# Learned estimates of DFT results for materials that may not exist (not calculations)

When amorphous Al–Si–O–N (20.2 at.% Al, 19.4 at.% Si, 42.9 at.% O and 17.5 at.% N) is calculated with ML-r2SCAN (remark: a learned potential made the glass), the predicted bandgap energy with band tails included is 3.52 eV.
We ran ML-HSE06 on SnCsAsS [P6₃mc] and found that its predicted band gap is 1.36 eV.